ML-r²SCAN gives MgRuSi [Fdd2, No. 43] (remark: without LO-TO splitting) an ω_max(Γ) of 455 cm⁻¹. ML-r²SCAN+rVV10 with HSE06 band edges predicts that the face-centered cubic Ag(110)/orthorhombic AlGaN₂(010) [wurtzite (10-10)] interface, lattice match 2 (remark: this method failed a lab check) has a Schottky barrier to the conduction band of 2.26 eV.